Estimated by a model fitted to DFT

Compound	Theory	Remark	Interfacial work of separation [J/m2]
Sr2Si(100) [Pnma]/KLaTe2(10-14) [R-3m]	estimated r2SCAN+rVV10	-	0.7
P63/mmc MnAs(10-10) on P63/mmc Os(10-11)	estimated r2SCAN+rVV10	-	3.5
CoGe(100) [C2/m]/Ta3Al2C(100) [P4132]	estimated r2SCAN+rVV10	-	3.5
ZrN(100) [Fm-3m]/LaSn3(111) [Pm-3m]	estimated r2SCAN+rVV10	-	1.4
Ca2ZnN2(001) [I4/mmm]/Cu2CdSnS4(001) [I-42m]	estimated r2SCAN+rVV10	-	0.9
P4/nmm LiOH(001) on R-3m RbLaO2(10-14)	estimated r2SCAN+rVV10	-	0.6
Nb4AlC3(0001) [P63/mmc]/KO(111) [Cmce]	estimated r2SCAN+rVV10	this method failed a lab check: work of separation	0.4
Nb3B4(001) [Immm]/MgH2(110) [P42/mnm]	estimated r2SCAN+rVV10	this method failed a lab check: work of separation	2.8
Co(100) [Fm-3m]/LiBr(100) [Fm-3m]	estimated r2SCAN+rVV10	this method failed a lab check: work of separation	0.4
SrHg(110) [Pm-3m]/Pb2ZrTiO6(100) [I4mm] [perovskite (110)]	estimated r2SCAN+rVV10	this method failed a lab check: work of separation	1.9
Nb3Pt(110) [Pm-3n]/Co(10-10) [P63/mmc]	estimated r2SCAN+rVV10	-	4.4
TiAlN2(001) [P4/mmm] [rock salt (100)]/Sr3Sn2O7(100) [Cmcm]	estimated r2SCAN+rVV10	this method failed a lab check: work of separation	1.9
Mg(0001) on Mo-ended Mo3Si(001) (A15 structure)	estimated r2SCAN+rVV10	this method has passed no lab check, and failed one on pairs that react	2.2
Co(0001) [P63/mmc]/AlN(10-10) [P63mc]	estimated r2SCAN+rVV10	this method failed a lab check: work of separation	2.3
Pm-3m Ti3InN(111) on P63/mmc Mo2GaC(0001)	estimated r2SCAN+rVV10	-	5.3
Sr4As2O(101) [I4/mmm]/Na2Se(111) [Fm-3m]	estimated r2SCAN+rVV10	-	0.6
HfC(100) [Fm-3m]/TaSb2(20-1) [C2/m]	estimated r2SCAN+rVV10	-	1.1
Au(111) [Fm-3m]/LaMg3(110) [Fm-3m]	estimated r2SCAN+rVV10	-	2.8
C2/m Ga2O3(100) on Pm-3m CsAu(100)	estimated r2SCAN+rVV10	-	0.6
film of AgMg(110) on ZrO2(101) (tetragonal zirconia structure)	estimated r2SCAN+rVV10	this method failed a lab check: a work of adhesion's change between two substrates	1
MgO(100) [Fm-3m]/AgAlS2(101) [I-42d]	estimated r2SCAN+rVV10	-	0.9
PbTiO3(100) [Pm-3m]/WO3(001) [P4/nmm]	estimated r2SCAN+rVV10	-	0.7
BaMoO3(111) [Pm-3m]/V(100) [Im-3m]	estimated r2SCAN+rVV10	-	3.3
C2/c Cu6Sn5(100) on R-3m RbLuO2(10-14)	estimated r2SCAN+rVV10	this method failed a lab check: work of separation	0.8
ScCl3(0001) [R-3]/InSe(0001) [P63/mmc]	estimated r2SCAN+rVV10	-	0.2
La(111) [Fm-3m]/InVO4(010) [Cmcm]	estimated r2SCAN+rVV10	this method failed a lab check: work of separation	3.7
In(110) [I4/mmm]/Co(111) [Fm-3m]	estimated r2SCAN+rVV10	-	2.3
Tb(10-10) [P63/mmc]/YNbO4(010) [C2/c]	estimated r2SCAN+rVV10	this method failed a lab check: work of separation	1.6
Bi2In4S9(001) [P21/m]/ZnS(110) [F-43m]	estimated r2SCAN+rVV10	-	0.8
ScSb(100) [Fm-3m]/VB2(10-12) [P6/mmm]	estimated r2SCAN+rVV10	-	2.8
Pb(100) [Fm-3m]/TaAs(001) [I41md]	estimated r2SCAN+rVV10	-	2.6
Fdd2 Y3Ge5(001) on I-42m Cu2CdGeSe4(001)	estimated r2SCAN+rVV10	this method failed a lab check: work of separation	1.1